{"formula": "Pmc2_1 AlInN2(010) [wurtzite (10-10)] on a R-3 ZnTiO3(0001) substrate", "xc": "ML-r2SCAN+rVV10 with HSE06 band edges", "valence band discontinuity ΔE_v (positive if higher in AlInN2) [eV]": 1.63}
{"formula": "I4/m XeIF7(110) on a P2_1/m HfSe3(001) substrate, fit 2", "xc": "ML-r2SCAN+rVV10 with HSE06 band edges", "valence band discontinuity ΔE_v (positive if higher in XeIF7) [eV]": -3.67}
{"formula": "P4_2/mnm MgF2(100) on a R-3m CdCN2(01-12) substrate", "xc": "ML-r2SCAN+rVV10 with HSE06 band edges", "valence band discontinuity ΔE_v (positive if higher in MgF2) [eV]": -4.76}
{"formula": "F-43m CdTe(110) on an I4/mmm Bi2O2Se(103) substrate", "xc": "ML-r2SCAN+rVV10 with HSE06 band edges", "valence band discontinuity ΔE_v (positive if higher in CdTe) [eV]": 0.60}
{"formula": "P4_2/nmc ZrO2(101) on a P6_3/mmc WSe2(0001) substrate", "xc": "ML-r2SCAN+rVV10 with HSE06 band edges", "valence band discontinuity ΔE_v (positive if higher in ZrO2) [eV]": -2.93}
{"formula": "Fm-3m KCl(100) on a F-43m CdS(110) substrate", "xc": "ML-r2SCAN+rVV10 with HSE06 band edges", "valence band discontinuity ΔE_v (positive if higher in KCl) [eV]": -1.90}
{"formula": "F-43m GaSb(100) on an I4/m Ba2CaWO6(001) substrate", "xc": "ML-r2SCAN+rVV10 with HSE06 band edges", "valence band discontinuity ΔE_v (positive if higher in GaSb) [eV]": 3.74}
{"formula": "F-43m CdTe(111)B on an Ama2 Sr2SnS4(010) substrate, fit 3", "xc": "ML-r2SCAN+rVV10 with HSE06 band edges", "valence band discontinuity ΔE_v (positive if higher in CdTe) [eV]": 1.19}
{"formula": "Pnma LaAsTe(101) on a P2_1 HfZrO4(001) [ferroelectric hafnia (100)] substrate", "xc": "ML-r2SCAN+rVV10 with HSE06 band edges", "valence band discontinuity ΔE_v (positive if higher in LaAsTe) [eV]": 4.22}
{"formula": "R-3m AgScO2(0001) on a Fm-3m Li2O(111) substrate", "xc": "ML-r2SCAN+rVV10 with HSE06 band edges", "valence band discontinuity ΔE_v (positive if higher in AgScO2) [eV]": 1.21}
{"formula": "P-3m1 MgCl2(0001) on Ia-3 Sc2O3(100)", "xc": "ML-r2SCAN+rVV10 with HSE06 band edges", "valence band discontinuity ΔE_v (positive if higher in MgCl2) [eV]": -2.23}
{"formula": "C2/m Al2O3(100) on a Fd-3m ZnAl2S4(100) substrate", "xc": "ML-r2SCAN+rVV10 with HSE06 band edges", "valence band discontinuity ΔE_v (positive if higher in Al2O3) [eV]": -0.13}
{"formula": "F-43m AlP(110) on an I-42m Cu2ZnGeS4(110) substrate", "xc": "ML-r2SCAN+rVV10 with HSE06 band edges", "valence band discontinuity ΔE_v (positive if higher in AlP) [eV]": -0.22}
{"formula": "P6_3mc PbI2(0001) [4H polytype] on a R-3m RbNdS2(10-11) substrate", "xc": "ML-r2SCAN+rVV10 with HSE06 band edges", "remark": "4f levels left out", "valence band discontinuity ΔE_v (positive if higher in PbI2) [eV]": -1.09}
{"formula": "P3_221 SiO2(01-11) on a Pnnm FeP2(010) substrate", "xc": "ML-r2SCAN+rVV10 with HSE06 band edges", "valence band discontinuity ΔE_v (positive if higher in SiO2) [eV]": -2.99}
{"formula": "P6_3/mmc AgAlO2(10-10) on a Pmc2_1 AlInN2(100) [wurtzite (11-20)] substrate, fit 2", "xc": "ML-r2SCAN+rVV10 with HSE06 band edges", "valence band discontinuity ΔE_v (positive if higher in AgAlO2) [eV]": -0.64}